Estimated by a model fitted to DFT

- monoclinic HfO2, Sn-Na pair (Sn_Hf–Na_Hf): ML-estimated HSE06 hybrid DFT (remark: shallow levels aren't counted) transition level (-1/-3) above E_v 1.73 eV